crystal & theory & remark & hole barrier from the first layer into the second [eV] \\
\hline
lanthanum scandate/Sr$_{0.5}$Pb$_{0.5}$Zr$_{0.75}$Ti$_{0.25}$O$_3$ (substrate: Ba$_{0.5}$Sr$_{0.5}$Hf$_{0.75}$Ti$_{0.25}$O$_3$(001)) & an ML model of a dielectric-dependent hybrid+SOC & this method failed a lab check & -0.8 \\
YAlO3/CaTiO3 on LaAlO3(001) & an ML model of a dielectric-dependent hybrid+SOC & this method failed a lab check & -0.3 \\
KTaO3/Y0.5Bi0.5ScO3 on SrZrO3(001) & an ML model of a dielectric-dependent hybrid+SOC & this method failed a lab check & -0.5 \\
NaTa0.75Sb0.25O3/CaSnO3 on NaSbO3(001) & an ML model of a dielectric-dependent hybrid+SOC & this method failed a lab check & 0.2 \\
lanthanum indate/Sr$_{0.5}$Pb$_{0.5}$HfO$_3$ (substrate: PbHfO$_3$(001)) & an ML model of a dielectric-dependent hybrid+SOC & this method failed a lab check & -0.6 \\
strontium stannate/La$_{0.5}$Bi$_{0.5}$ScO$_3$ (substrate: SrTiO$_3$(001)) & an ML model of a dielectric-dependent hybrid+SOC & this method failed a lab check & -1.7 \\
SrZr$_{0.25}$Sn$_{0.75}$O$_3$/lead titanate (substrate: Ba$_{0.5}$Sr$_{0.5}$ZrO$_3$(001)) & an ML model of a dielectric-dependent hybrid+SOC & this method failed a lab check & -1.6 \\
SrSn$_{0.25}$Ti$_{0.75}$O$_3$/LaAl$_{0.25}$Sc$_{0.75}$O$_3$ (substrate: KTaO$_3$(001)) & an ML model of a dielectric-dependent hybrid+SOC & this method failed a lab check & 0.0 \\